Surrogate-model predictions

## TaN (100) (Fm3̄m) on NaRhO₂ (0001) (R3̄m)
estimated r2SCAN+rVV10 results
remark: this method failed a lab check: work of separation
work of separation per unit area: 0.48 J m⁻²

## W₅Si₃ (100) (I4/mcm) on CdAs₂O₆ (101̄0) (P3̄1m)
estimated r2SCAN+rVV10 results
remark: this method failed a lab check: work of separation
work of separation per unit area: 2.99 J m⁻²

## V₃Ge (110) (Pm3̄n) on SrHg (100) (Pm3̄m)
estimated r2SCAN+rVV10 results
work of separation per unit area: 2.62 J m⁻²

## P4/nmm TaMoN(001) on Pca21 HfO2(110)
estimated r2SCAN+rVV10 results
remark: this method failed a lab check: work of separation
work of separation per unit area: 1.68 J m⁻²

## P63/mmc Zn(0001) on P63/mmc LiO(10-12)
estimated r2SCAN+rVV10 results
remark: this method failed a lab check: work of separation
work of separation per unit area: 1.36 J m⁻²

## Nb₂Se₃ (101̄) (P2₁/m) on Nb₃B₄ (001) (Immm)
estimated r2SCAN+rVV10 results
work of separation per unit area: 2.19 J m⁻²

## Im-3m Li(111) on F-43m InP(110)
estimated r2SCAN+rVV10 results
remark: this method failed a lab check: work of separation
work of separation per unit area: 1.94 J m⁻²

## Zr (101̄0) (P6₃/mmc) on CaTi₂O₄ (021) (Cmcm)
estimated r2SCAN+rVV10 results
work of separation per unit area: 3.37 J m⁻²

## Fm-3m Ag(100) on Fm-3m Pd(100)
estimated r2SCAN+rVV10 results
work of separation per unit area: 3.06 J m⁻²

## TaN (101̄0) (P6̄m2) on Zr (0001) (P6₃/mmc)
estimated r2SCAN+rVV10 results
work of separation per unit area: 3.93 J m⁻²

## Ti₅Si₃ (101̄0)/RuAl (110) interface
estimated r2SCAN+rVV10 results
remark: this method has passed no lab check, and failed one on pairs that react
interface separation energy: 4.9 J m⁻²

## SrGa₄ (112) (I4/mmm) on NbPd₃ (001) (I4/mmm)
estimated r2SCAN+rVV10 results
work of separation per unit area: 2.98 J m⁻²

## BN (0001) (P6₃/mmc) on InGaSb₂ (001) (P4̄m2) [zincblende (100)]
estimated r2SCAN+rVV10 results
work of separation per unit area: 0.3 J m⁻²

## Sb (0001) (R3̄m) on Pt (100) (Fm3̄m)
estimated r2SCAN+rVV10 results
work of separation per unit area: 2.55 J m⁻²

## Ba₅Sb₄ (100) (Cmce) on RbLaSe₂ (101̄4) (R3̄m)
estimated r2SCAN+rVV10 results
work of separation per unit area: 0.53 J m⁻²

## Pm-3m ScRh3(111) on Fm-3m Ir(100)
estimated r2SCAN+rVV10 results
work of separation per unit area: 5.16 J m⁻²

## Fd-3m SrPd2(111) on P3221 SiO2(10-10)
estimated r2SCAN+rVV10 results
remark: this method failed a lab check: work of separation
work of separation per unit area: 2.61 J m⁻²

## P63/mmc Nb4AlC3(0001) on Fm-3m BaS(100)
estimated r2SCAN+rVV10 results
remark: this method failed a lab check: work of separation
work of separation per unit area: 1.17 J m⁻²

## P-6m2 MoC(10-10) on Pm-3m HoHg(100)
estimated r2SCAN+rVV10 results
work of separation per unit area: 3.88 J m⁻²

## NbAs (001) (I4₁md) on La₃TaO₇ (110) (Cmcm)
estimated r2SCAN+rVV10 results
remark: this method failed a lab check: work of separation
work of separation per unit area: 1.97 J m⁻²

## V (110) (Im3̄m) on V₃Ge (110) (Pm3̄n)
estimated r2SCAN+rVV10 results
work of separation per unit area: 5.06 J m⁻²

## YPd₃ (110) (Pm3̄m) on RbTbS₂ (101̄4) (R3̄m)
estimated r2SCAN+rVV10 results
remark: this method failed a lab check: work of separation
work of separation per unit area: 1.49 J m⁻²

## Th (100) (Fm3̄m) on TmAu (110) (Pm3̄m)
estimated r2SCAN+rVV10 results
work of separation per unit area: 2.19 J m⁻²

## P6/mmm YSi2(11-20) on Pm-3m LaSn3(111)
estimated r2SCAN+rVV10 results
work of separation per unit area: 1.27 J m⁻²

## Te (101̄0) (P3₁21) on Hf₂N₂S (0001) (P3̄m1)
estimated r2SCAN+rVV10 results
work of separation per unit area: 0.43 J m⁻²

## HfB₂ (101̄1) (P6/mmm) on Bi₂O₂Te (103) (I4/mmm)
estimated r2SCAN+rVV10 results
remark: this method failed a lab check: work of separation
work of separation per unit area: 1.97 J m⁻²

## LiF (100) (Fm3̄m) on RuSe₂ (100) (Pa3̄)
estimated r2SCAN+rVV10 results
work of separation per unit area: 0.28 J m⁻²

## Nb₃Au (100) (Pm3̄n) on NbSb₂ (201̄) (C2/m)
estimated r2SCAN+rVV10 results
work of separation per unit area: 2.75 J m⁻²

## Ir (100) (Fm3̄m) on Ag₂SiO₃ (010) (P2₁2₁2₁)
estimated r2SCAN+rVV10 results
remark: this method failed a lab check: work of separation
work of separation per unit area: 2.29 J m⁻²

## P4/nmm InBi(001) on Pm-3m HoTl(110)
estimated r2SCAN+rVV10 results
work of separation per unit area: 1.11 J m⁻²

## HfSi₂ (010) (Cmcm) on TaB₂ (0001) (P6/mmm)
estimated r2SCAN+rVV10 results
work of separation per unit area: 5.03 J m⁻²

## NbGa₃ (001) (I4/mmm) on ZnGa₂S₄ (100) (I4̄)
estimated r2SCAN+rVV10 results
remark: this method failed a lab check: work of separation
work of separation per unit area: 1.11 J m⁻²